ThTe(110)/PdHg(110)
functional: ML-r²SCAN+rVV10
V_CPD: -1.91 eV

MoC(11-20)/HfN(100)
functional: ML-r²SCAN+rVV10
V_CPD: 2.23 eV

LiGa(110)/HfMo2(100), coincidence cell 2
functional: ML-r²SCAN+rVV10
V_CPD: 0.22 eV

P63/mmc PtSb(10-10) on P4/mmm CuAu(001)
functional: ML-r²SCAN+rVV10
V_CPD: 0.26 eV

α-W(110)/Po(110)
functional: ML-r²SCAN+rVV10
V_CPD: 0.49 eV

Fm-3m Pt(111) on Fm-3m TbN(100)
functional: ML-r²SCAN+rVV10
V_CPD: 2.15 eV

Zr3O(10-11)/FeB(210)
functional: ML-r²SCAN+rVV10
V_CPD: -1.84 eV

Mn2Au(103)/TiSi2(010) (Fddd), coincidence cell 4
functional: ML-r²SCAN+rVV10
V_CPD: 0.07 eV